Estimates, from a fitted model

For each compound: ML-estimated static dielectric constant; ML-estimated heat of formation [eV atom⁻¹]; ML-estimated heat conductivity [W/mK]; ML-estimated band gap [eV]; ML-estimated volume per atom [Å³/atom]
Ce0.9Mn0.1O2 is 24 -3.6 7.6 2.76 13.1
PbZr$_{0.55}$Ti$_{0.45}$O$_3$ is 280 -2.6 1.64 3.57 13.6
LaBrSe is 14 -2.3 1.01 2.88 30
Ba3BiVO3 is 17 -2.3 1.45 0.67 24
Sr$_5$Ta$_{3.09}$Nb$_{0.91}$O$_{15}$ is 34 -3.3 1.47 4.17 13.4
Al$_{0.45}$B$_{0.55}$N is 9 -1.4 42.9 6.04 8.3
Ca4YbDy3O10 is 18 -3.6 2.40 4.12 14.0
Ba$_{0.11}$Fe$_{0.89}$TiO$_3$ is 41 -2.7 2.69 1.39 10.6
Pr$_{0.05}$Bi$_{1.95}$S$_3$ is 79 -0.35 0.77 1.17 25
Sr$_{0.2}$Ba$_{0.8}$HfO$_3$ is 36 -3.7 4.06 5.46 14.5
CsZnFeF$_5$ is 7.4 -2.7 1.34 4.33 15.5
potassium trithioantimonate(III) is 8 -1.1 1.06 2.80 30
P$\bar{6}$c2 BaPd(GeO$_3$)$_3$ is 9 -1.9 2.44 2.75 14.4
Be2HO4Tb is 11 -3.0 3.74 6.09 9.2
Gd$_2$EuCoO$_6$ is 19 -3.1 3.62 2.19 12.6
ZnTiNb$_2$O$_8$ is 28 -2.8 1.77 3.39 11.4
LiGa$_{0.97}$Bi$_{0.03}$O$_2$ is 8 -2.3 10.8 4.93 10.9
Sr5Ta2.3N1.7O15 is 21 -2.8 1.16 3.76 13.6
Sr$_2$ScVTeO$_9$ is 14 -2.8 1.41 2.97 13.5
TaHO3 is 48 -2.5 5.2 4.10 9.8
SbI$_5$ is 9 -0.17 0.486 1.55 44
LaTeTaO$_6$ is 20 -2.7 1.71 4.09 14.5
Al$_{0.5}$In$_{0.5}$N is 10 -0.8 27.5 2.86 12.6
Cs2Sr3(B4O7)4 is 6.1 -2.8 2.81 5.13 12.1
Cs$_7$Sb$_4$Cl$_{19}$ is 11 -1.6 0.407 2.96 33
BaP$_{1.96}$As$_{0.04}$O$_6$ is 7.6 -2.8 1.85 7.36 13.9
Cs4SrMo3O12 is 8 -2.4 1.19 4.24 20
Rb$_4$Co$_2$O$_5$ is 8 -1.5 1.83 1.40 20
AlAs$_{0.4}$Sb$_{0.6}$ is 11 -0.38 21.7 1.65 26
HIn(IO$_3$)$_4$ is 11 -0.58 1.14 4.09 14.6
Ca0.65Sr0.35MnO3 is 37 -2.6 2.44 1.46 10.7
YCuO$_3$ is 12 -2.3 5.7 1.67 12.4